{"formula": "amorphous Y37Ni36La15Al12 oxide", "xc": "ML-r2SCAN with HSE06's shift", "remark": "a learned potential made the glass; this method failed a lab check", "estimated Tauc gap [eV]": 4.35}
{"formula": "lithium calcium tantalum oxide Li3CaTa4O9", "sg": "No. 1", "case": "(3 -1 1) slab", "xc": "ML-PBEsol", "surface energy [J m-2]": 1.30}
{"formula": "BaPtSn4", "sg": "Cmcm", "case": "(021) surface", "xc": "ML-r2SCAN", "workfunction [eV]": 3.24}
{"formula": "La2AlGe3Se3N5", "sg": "Pna21", "case": "(100) surface", "xc": "ML-r2SCAN", "ionisation energy [eV]": 5.10}